Rough figures, taken from calculations and perturbed at random

With approximate HSE06, we obtain for the nearest-neighbour configuration of an empty O lattice site and the Al vacancy in θ-Al2O3 an energy of the +1/0 transition below the conduction band bottom of 5.74 eV.